ML estimates for possibly hypothetical materials.

Within ML-r²SCAN, Mn4AlIn7Cu28 (space group R-3m) is found to have a bulk elastic modulus of 124 GPa.